{"compound": "Ba2BiCdO6", "space_group": "Fm-3m", "method": "ML-r²SCAN", "estimated VBM–CBM gap [eV]": 0.0}
{"compound": "bilayer CuI", "method": "ML-r²SCAN+rVV10", "remark": "this method failed a lab check", "work of adhesion (Wad) [J/m^2]": 0.26}
{"compound": "Ca3Mg3Co3Ge4", "space_group": "P6_3/mmc", "method": "ML-r²SCAN", "αV/3 at 300 K [ppm/K]": 15}
{"compound": "amorphous S58Si23As19", "method": "an ML model of a learned potential", "specific mass [g/cm3]": 2.1}
{"compound": "Ir", "space_group": "Fm-3m", "system": "dilute In impurity", "method": "ML-r²SCAN", "E_sol relative to the pure solute element [eV]": 0.5}
{"compound": "Cu (001)/LaOCl (001)", "method": "ML-r²SCAN+rVV10 with HSE06 band edges", "electron injection barrier [eV]": 1.6}
{"compound": "MgTi5Al6", "space_group": "I4/m", "method": "ML-r²SCAN", "estimated VBM–CBM gap [eV]": 0.0}
{"compound": "monolayer TiS3 on AuAl2(111)", "method": "ML-r²SCAN+rVV10 with HSE06 band edges", "remark": "this method failed a lab check", "electron injection barrier [eV]": 0.1}
{"compound": "Mg(PbH2N5)2·4H2O", "space_group": "P-1", "method": "ML-HSE", "estimated VBM–CBM gap [eV]": 3.8}
{"compound": "RbPbCl3", "space_group": "Pm-3m", "method": "ML-r²SCAN+D4", "bulk modulus B0 [GPa]": 25}
{"compound": "Cd2Nb2O7", "space_group": "Cmc2_1", "method": "ML-r²SCAN", "static dielectric constant ε0": 80}
{"compound": "MoNiB2", "space_group": "P6/mmm", "system": "(20-21) slab", "method": "an ML model of the study of adsorption in HSE06+D4 (starting from r²SCAN's structures)", "HSE06-D4 adsorption energy of COOH [eV]": -1.7}
{"compound": "P63mc MgTe(10-10) on Fm-3m Cu(111), fit 4", "method": "ML-r²SCAN+rVV10", "remark": "this method failed a lab check", "ideal work of separation (W_sep) [J/m^2]": 1.3}
{"compound": "Sc5BSe4", "space_group": "I4/m", "system": "(001) slab", "method": "ML-r²SCAN", "surface energy σ [J/m^2]": 0.6}
{"compound": "Rb3PaPu2Te6", "space_group": "C2/m", "method": "ML-r²SCAN+rVV10", "estimated VBM–CBM gap [eV]": 0.0}
{"compound": "CaRh5Ga7", "space_group": "Imm2", "method": "ML-r²SCAN", "Drude plasma frequency [eV]": 3.3}
{"compound": "Pm-3m ScRh3 (100)/I-4 ZnAl2Te4 (100) stack", "method": "ML-r²SCAN+rVV10 with HSE06 band edges", "remark": "this method failed a lab check", "electron injection barrier [eV]": 1.6}
{"compound": "Zr2Pd2Al", "space_group": "C2/c", "method": "ML-r²SCAN, from the Fermi surface", "mean free-carrier plasma frequency ωpl [eV]": 2.7}
{"compound": "Ir (001)/SrF2 (111)", "method": "ML-r²SCAN+rVV10 with HSE06 band edges", "electron injection barrier [eV]": 4.3}
{"compound": "KRb2Ga3I3O18", "space_group": "Pmm2", "method": "ML-r²SCAN", "formation energy [eV/atom]": -1.1}
{"compound": "amorphous TiO2-GeO2-Ta2O5 (molar ratio 84.4:11.5:4.2)", "method": "ML-r²SCAN", "remark": "a learned potential made the glass", "dielectric constant κ (static)": 25}
{"compound": "C17H10FN3O2", "space_group": "P-1", "method": "ML-r²SCAN+rVV10", "hole effective mass [m_e]": 8}
{"compound": "BaAu2Te2", "space_group": "Pnma", "system": "neutral Au vacancy, Au-rich", "method": "ML-r²SCAN+rVV10", "formation energy E_f [eV]": 0.1}
{"compound": "amorphous Si0.77Y0.23O1.75N0.09", "method": "ML-r²SCAN", "remark": "a learned potential made the glass", "estimated electronic gap counting tail states [eV]": 4.2}
{"compound": "PbSnO3/KNbO3 heterojunction on a (001) PrScO3 substrate", "method": "an ML model of a dielectric-dependent hybrid + SOC", "remark": "this method failed a lab check", "conduction-band edge of KNbO3 above that of PbSnO3 [eV]": -0.6}
{"compound": "Fd-3m LuIr2 (100)/Pnma BaCl2 (001) stack", "method": "ML-r²SCAN+rVV10 with HSE06 band edges", "remark": "this method failed a lab check", "electron injection barrier [eV]": 1.9}
{"compound": "Cmc2_1 Ca3Ti2O7 (100)/I-42d CuInS2 (110)", "method": "ML-r²SCAN+rVV10 with HSE06 band edges", "valence-band edge of Ca3Ti2O7 above that of CuInS2 [eV]": -2.2}
{"compound": "Ge18F32I8O2", "space_group": "P-1", "method": "ML-r²SCAN+rVV10", "hole effective mass [m_e]": 2.0}
{"compound": "amorphous SiO2-La2O3-TiO2 (molar ratio 78.6:15.6:5.8)", "method": "ML-HSE", "remark": "a learned potential made the glass", "estimated electronic gap counting tail states [eV]": 5.3}
{"compound": "Co17P8", "space_group": "Fm-3m", "system": "(210) slab", "method": "ML-r²SCAN", "surface energy σ [J/m^2]": 2.1}
{"compound": "La2CoN", "space_group": "Immm", "system": "(105) slab", "method": "ML-BEEF-vdW, on RPBE's structures", "BEEF-vdW-computed energy of adsorption for OH [eV]": -2.1}
{"compound": "ordered Mg0.25Zn0.75Se", "space_group": "P-43m", "system": "magnesium–zinc anti-site defect pair, charge: 0", "method": "ML-r²SCAN", "defect formation energy E_form of a closely spaced antisite pair [eV]": -0.1}